Machine-learning estimates, not calculations

| compound | theory | remark | work of separation [J/m²] |
|---|---|---|---|
| Cmcm YSi(010) on F-43m InAs(111)A | surrogate r²SCAN+rVV10 | this method failed a lab check: work of separation | 1.62 |
| rhombohedral GaF3 (10-14) covered by rhombohedral AlF3 (01-12) | surrogate r²SCAN+rVV10 | - | 1.09 |